Estimates from a network trained on simulations for materials that may not exist.

We ran ML-r²SCAN+rVV10 on melt-quenched amorphous scandium oxynitride (N/(N+O) = 0.9) (remark: a learned potential made the glass) and found that its mass density is 3.79 g/cm^3.